Rough figures, taken from calculations and perturbed at random

Within approximate HSE06, C on O's site next to Ge on Al's site in alpha-Al2O3 [R-3c] (remark: C_O–Ge_Al(-3) has rearranged away from the named sites) is found to have a binding energy Eb ((C_O-Ge_Al)[−3] formed from C_O[−2] + Ge_Al[−1], energy released on pairing) of 0.19 eV.
Within approximate HSE06, a magnesium–magnesium defect pair (Mg_Zr–Mg_Zr) in baddeleyite (ZrO2) (remark: the host may rearrange around Mg_Zr–Mg_Zr(0)) is found to have a binding energy Eb ((Mg_Zr-Mg_Zr)[0] formed from Mg_Zr[0] + Mg_Zr[0], energy released on pairing) of 0.84 eV.